Machine-learning estimates, not calculations

## Mo2C (010) grown on CuBS2 (110)
estimated r²SCAN+rVV10 results
remark: this method failed a lab check: work of separation
work of separation: 2.39 J/m²

## LiBr (110) grown on Ca2Nb2O7 (110)
estimated r²SCAN+rVV10 results
work of separation: 0.56 J/m²

## ZrS (001) grown on LuIr2 (110)
estimated r²SCAN+rVV10 results
work of separation: 2.59 J/m²

## A15 W (110) grown on PdGe (111)
estimated r²SCAN+rVV10 results
work of separation: 3.85 J/m²

## P63/mmc Tb(0001) on Pm-3m HoHg(111)
estimated r²SCAN+rVV10 results
work of separation: 2.43 J/m²

## CdF2 (111)–TiN (001) interface
estimated r²SCAN+rVV10 results
remark: this method failed a lab check: a work of adhesion's change between two substrates
work of separation: 1.13 J/m²

## cubic CdS (100) grown on SiC (100) (F-43m)
estimated r²SCAN+rVV10 results
work of separation: 3.08 J/m²

## NbIr3 (110) grown on LaCuO3 (11-20)
estimated r²SCAN+rVV10 results
work of separation: 4.23 J/m²

## Mo2B (001) grown on Ni3Si (100)
estimated r²SCAN+rVV10 results
work of separation: 6.27 J/m²

## TaN (10-10) (P-62m) grown on Nb2C (100)
estimated r²SCAN+rVV10 results
work of separation: 4.29 J/m²

## Mo (100) grown on ZrTe2 (0001)
estimated r²SCAN+rVV10 results
work of separation: 1.83 J/m²

## ErMg (110) grown on Ir (110)
estimated r²SCAN+rVV10 results
work of separation: 4.94 J/m²

## HfIr3 (110) grown on Cu3Ge (001)
estimated r²SCAN+rVV10 results
work of separation: 3.75 J/m²

## ZrGe2 (021) grown on cubic CuI (110)
estimated r²SCAN+rVV10 results
remark: this method failed a lab check: work of separation
work of separation: 0.82 J/m²

## PdSb2 (111) grown on Nb2GaC (0001)
estimated r²SCAN+rVV10 results
work of separation: 3.36 J/m²

## I-4 Zr3Te(110) on P63/mmc WS2(0001)
estimated r²SCAN+rVV10 results
remark: this method failed a lab check: work of separation
work of separation: 1.81 J/m²